Estimates, from a fitted model

compound | ML-estimated second-order elastic constant C12 [GPa]
Cu$_{0.99}$Au$_{0.01}$ 123